Surrogate-model predictions

{"compound": "ZrSe3(001) (P21/m)/GaN(11-20) (P63mc) stack", "method": "ML-estimated r2SCAN+rVV10", "work of separation per unit area [J/m^2]": 0.4}
{"compound": "InGaP2(100) (P-4m2) [zincblende (110)]/ZnSe(110) (F-43m) stack", "method": "ML-estimated r2SCAN+rVV10", "work of separation per unit area [J/m^2]": 1.44}